In2VTe4 (No. 84) (at T = 300 K) was studied in ML-r2SCAN+rVV10, where its upper cut-off frequency enclosing 50% of the integrated spectral thermal conductivity κ(ω) equals 25.3 cm-1.
Within ML-r2SCAN, C8H10 (No. 14) (at T = 300 K) is found to have an upper cut-off frequency enclosing 50% of the integrated spectral thermal conductivity κ(ω) of 53.4 cm-1.
Within ML-r2SCAN, Sr2Ga2O5 (No. 46) (at T = 300 K) is found to have an upper cut-off frequency enclosing 50% of the integrated spectral thermal conductivity κ(ω) of 54.3 cm-1.
CsMg4AsP2 (No. 123) (at T = 300 K) was studied in ML-r2SCAN, where its upper cut-off frequency enclosing 50% of the integrated spectral thermal conductivity κ(ω) equals 80.4 cm-1.
Li3Gd(AlO3)2 (No. 14) (at T = 300 K) was studied in ML-r2SCAN, where its upper cut-off frequency enclosing 50% of the integrated spectral thermal conductivity κ(ω) equals 55.1 cm-1.
Within ML-r2SCAN, Zn2Al2O5 (P21) (at 300 K) is found to have an upper cut-off frequency enclosing 50% of the integrated spectral thermal conductivity κ(ω) of 57.5 cm-1.
ordered Sr0.5Ca2.5Bi2 (No. 113) (at T = 300 K) was studied in ML-r2SCAN+rVV10, where its upper cut-off frequency enclosing 50% of the integrated spectral thermal conductivity κ(ω) equals 27.0 cm-1.
Within ML-r2SCAN, YSc2AlS6 (No. 146) (at T = 300 K) is found to have an upper cut-off frequency enclosing 50% of the integrated spectral thermal conductivity κ(ω) of 53.0 cm-1.
ZrIn7Hg14Au7S30 (P21) (at 300 K) was studied in ML-r2SCAN, where its upper cut-off frequency enclosing 50% of the integrated spectral thermal conductivity κ(ω) equals 20.6 cm-1.
ordered Cd0.5Mg0.5O2 (No. 139) (at T = 300 K) was studied in ML-r2SCAN+U, where its upper cut-off frequency enclosing 50% of the integrated spectral thermal conductivity κ(ω) equals 69.3 cm-1.
Within ML-r2SCAN+U, AlOF (No. 92) (at T = 300 K) is found to have an upper cut-off frequency enclosing 50% of the integrated spectral thermal conductivity κ(ω) of 113 cm-1.
Within ML-r2SCAN, Ti4Cd3NiP6O27 (No. 2) (at T = 300 K) is found to have an upper cut-off frequency enclosing 50% of the integrated spectral thermal conductivity κ(ω) of 56.4 cm-1.
Li2MgRuH6 (P-3m1) (at 300 K) was studied in ML-r2SCAN, where its upper cut-off frequency enclosing 50% of the integrated spectral thermal conductivity κ(ω) equals 97 cm-1.
Within ML-r2SCAN+rVV10, Ba6Lu3TaIn3Te17 (No. 2) (at T = 300 K) is found to have an upper cut-off frequency enclosing 50% of the integrated spectral thermal conductivity κ(ω) of 22.1 cm-1.
Ba2ZnAsP (No. 36) (at T = 300 K) was studied in ML-r2SCAN+rVV10, where its upper cut-off frequency enclosing 50% of the integrated spectral thermal conductivity κ(ω) equals 37.9 cm-1.
BaNdHf2NbZnO10 (No. 1) (at T = 300 K) was studied in ML-r2SCAN, where its upper cut-off frequency enclosing 50% of the integrated spectral thermal conductivity κ(ω) equals 46.5 cm-1.
NaSi (No. 142) (at T = 300 K) was studied in ML-r2SCAN, where its upper cut-off frequency enclosing 50% of the integrated spectral thermal conductivity κ(ω) equals 38.8 cm-1.
Rb4FeO3 (No. 9) (at T = 300 K) was studied in ML-r2SCAN+U, where its upper cut-off frequency enclosing 50% of the integrated spectral thermal conductivity κ(ω) equals 29.1 cm-1.
Within ML-r2SCAN, Al4In3CN2F19 (P21/m) (at 300 K) is found to have an upper cut-off frequency enclosing 50% of the integrated spectral thermal conductivity κ(ω) of 52.1 cm-1.
LiHg2O2I (No. 180) (at T = 300 K) was studied in ML-r2SCAN+rVV10, where its upper cut-off frequency enclosing 50% of the integrated spectral thermal conductivity κ(ω) equals 38.2 cm-1.
Within ML-r2SCAN+rVV10, HgZnS2 (I-42d) (at 300 K) is found to have an upper cut-off frequency enclosing 50% of the integrated spectral thermal conductivity κ(ω) of 30.6 cm-1.
Within ML-r2SCAN, Al8As7N (No. 216) (at T = 300 K) is found to have an upper cut-off frequency enclosing 50% of the integrated spectral thermal conductivity κ(ω) of 61.7 cm-1.
Within ML-r2SCAN, Sr8P4C (No. 216) (at T = 300 K) is found to have an upper cut-off frequency enclosing 50% of the integrated spectral thermal conductivity κ(ω) of 33.7 cm-1.
Tb2Cu(MoO4)2(OH)4 (No. 14) (at T = 300 K) was studied in ML-r2SCAN, where its upper cut-off frequency enclosing 50% of the integrated spectral thermal conductivity κ(ω) equals 45.2 cm-1.